Surrogate-model predictions for possibly hypothetical materials (not first-principles results).

ScAg3Al2 [P63/mmc] was studied in ML-r²SCAN, where its rms Fermi velocity ⟨v_F²⟩^(1/2) equals 6.1 ×10⁵ m/s.